formula, space group, case, method, remark, transition level ε(0/+) measured from the VBM [eV]
calcium gallium antimonide Ca5Ga2Sb6, No. 55, O substituting for Sb, ML-r²SCAN+rVV10 with HSE06 band edges, further charges may be stable, 0.16
Na3Cu3P2, R-3m, P vacancy, ML-DD-RSH-CAM, further charges may be stable, 1.27
MgSeO3·2H2O, No. 14, O vacancy, ML-DD-RSH-CAM, further charges may be stable, 4.00
lithium uranium oxide Li4UO5, No. 87, Cl substituting for O, ML-r²SCAN with HSE06 band edges, further charges may be stable, 2.57
BRbSe3, No. 14, F substituting for Se, ML-DFT-HSE06, further charges may be stable, 0.89
CaGeO8P2, No. 12, O self-interstitial, ML-r²SCAN with HSE06 band edges, further charges may be stable, 1.63
lead tin sulfide PbSn2S5, No. 63, vanadium substituting for Sn, ML-DFT-HSE06, further charges may be stable, 0.12
Ba2F2O9Ti4, No. 12, Cr substituting for Ti, ML-r²SCAN with HSE06 band edges, further charges may be stable, 1.87
silver zinc gallium selenide AgZn2GaSe4, No. 121, Si substituting for Ga, ML-r²SCAN with HSE06 band edges, further charges may be stable, 1.82
zirconium ruthenium oxide Zr3RuO8, No. 121, Ru self-interstitial, ML-r²SCAN with HSE06 band edges, further charges may be stable, 1.94
calcium titanium tin oxide Ca4TiSnO8, No. 139, Ca self-interstitial, ML-DFT-HSE06, further charges may be stable, 4.15
BO4V, No. 152, B self-interstitial, ML-r²SCAN with HSE06 band edges, further charges may be stable, 3.27
InLaSe3, R-3c, interstitial Se, ML-r²SCAN with HSE06 band edges, further charges may be stable, 0.49
chalcopyrite GeMgSb2, -, As substituting for Ge, ML-DD-RSH-CAM, further charges may be stable, 0.71
aluminum vanadium oxide AlV3O9, No. 15, Ti substituting for Al, ML-DD-RSH-CAM, further charges may be stable, 3.59
lithium strontium phosphide Li4SrP2, No. 166, Ge substituting for P, ML-DFT-HSE06, further charges may be stable, 0.19
AgMg2ScSe4, I-42m, Ag on Mg's site, ML-DFT-HSE06, further charges may be stable, 0.12
MgGa2GeN4, R3m, interstitial H, ML-DD-RSH-CAM, further charges may be stable, 2.79
erbium vanadium zinc oxide ErV3ZnO10, No. 91, Mo substituting for vanadium, ML-r²SCAN with HSE06 band edges, further charges may be stable; 4f levels left out, 3.44
Ag2CdGa2S8Zn3, No. 1, vanadium substituting for Zn, ML-DFT-HSE06, further charges may be stable, 1.66
cesium cerium gold selenide CsCeAuSe3, No. 63, Se vacancy, ML-r²SCAN+rVV10 with HSE06 band edges, further charges may be stable, 0.71
SrGa2Ge2O8, P21/c, B on O's site, ML-r²SCAN with HSE06 band edges, further charges may be stable, 3.35
indium nitride InN, No. 216, O substituting for N, ML-DFT-HSE06, further charges may be stable, 0.50
magnesium iridium oxide Mg6Ir2O9, No. 162, Ir on the Mg site, ML-DFT-HSE06, further charges may be stable, 1.05
zirconium vanadium oxide ZrV2O7, No. 205, vanadium on the Zr site, ML-DFT-HSE06, further charges may be stable, 1.94
FLa4Na5O16Si4, No. 82, C substituting for O, ML-DFT-HSE06, further charges may be stable, 3.11
AsCdGeP, No. 24, Mn substituting for Ge, ML-r²SCAN with HSE06 band edges, further charges may be stable, 0.19
ordered Mg0.5Hg0.5Sb, No. 14, Sb vacancy, ML-r²SCAN+rVV10 with HSE06 band edges, further charges may be stable, 0.28
Al2Ba2O6Sr, No. 12, O vacancy, ML-DD-RSH-CAM, further charges may be stable, 4.81
AlF6H6KO2, No. 205, F vacancy, ML-DFT-HSE06, further charges may be stable, 7.00
barium zinc oxide BaZnO2, No. 152, Au substituting for Zn, ML-DFT-HSE06, further charges may be stable, 1.23
lanthanum vanadium oxide LaVO4, No. 60, Br substituting for O, ML-r²SCAN with HSE06 band edges, further charges may be stable, 3.18